Estimated by a model fitted to DFT

Ge in Fd-3m, Mg_Ge with a neighbouring V_Ge carrying total charge -4, diamond-cubic / ML-r2SCAN / migration barrier 1.42 eV
SnO in P4/nmm, Si migration by the vacancy mechanism, tetragonal, on O's site, paired with a vacancy of O, charge -2 / estimated r2SCAN / hopping barrier for long-range diffusion 2.21 eV
rock-salt TiC, As_C–V_C complex / ML-r2SCAN / rate-limiting migration barrier 4.48 eV
BeO in P63mc, Zr_Be bound to a nearest-neighbour Be vacancy with charge 0, wurtzite / ML-estimated r2SCAN / kinetic barrier to long-range diffusion 2.4 eV